Compound & Method & Result \\
\hline
NaCl(100)/SbI$_3$(01$\bar{1}$2) interface & ML-r²SCAN+rVV10 with HSE06 band edges & valence band lineup (NaCl measured from SbI$_3$) -1.47 eV \\
KF(100)/BaSb$_2$O$_6$(10$\bar{1}$2) interface & ML-r²SCAN+rVV10 with HSE06 band edges & valence band lineup (KF measured from BaSb$_2$O$_6$) -1.26 eV \\
RuSb$_2$(010)/Ag$_2$SiO$_3$(010) interface & ML-r²SCAN+rVV10 with HSE06 band edges & valence band lineup (RuSb$_2$ measured from Ag$_2$SiO$_3$) 0.91 eV \\
ZnSe(110)/LaOS(201) interface & ML-r²SCAN+rVV10 with HSE06 band edges & valence band lineup (ZnSe measured from LaOS) -0.47 eV \\
TlInS$_2$(10$\bar{1}$4)/BaMg$_2$Sb$_2$(0001) interface & ML-r²SCAN+rVV10 with HSE06 band edges & valence band lineup (TlInS$_2$ measured from BaMg$_2$Sb$_2$) -0.66 eV \\
CdP$_2$(100)/ZnSe(100) interface, coincidence cell 2 & ML-r²SCAN+rVV10 with HSE06 band edges & valence band lineup (CdP$_2$ measured from ZnSe) 0.28 eV \\
GaSb(110)/cubic HfO$_2$(110) interface & ML-r²SCAN+rVV10 with HSE06 band edges & valence band lineup (GaSb measured from HfO$_2$) 3.60 eV \\
Fm-3m CaS(100) on Fm-3m YN(100) & ML-r²SCAN+rVV10 with HSE06 band edges & valence band lineup (CaS measured from YN) -1.35 eV \\